Machine-learning estimates, not calculations

- β-Si3N4, Zr_Si substitutional defect and O substituting for N on neighbouring sites: surrogate HSE06 complex binding energy for total charge -1 1.16 eV
- 4H-SiC, Bi substituting for C immediately neighbouring F occupying one C site: estimated HSE06 complex binding energy for total charge 0 2.05 eV
- bulk 2H-MoS2, single Hf atom replacing Mo in the first coordination shell of Ta at a site normally held by Mo: surrogate HSE06 (remark: shallow levels aren't counted) ε(-2/-3) − E_V 1.07 eV
- zinc-blende GaP (space group F-43m), interstitial F as a nearest neighbour of one H atom in an interstitial position: ML-predicted HSE06 (remark: shallow levels aren't counted) energy of the 0/-2 transition above the valence band top 1.99 eV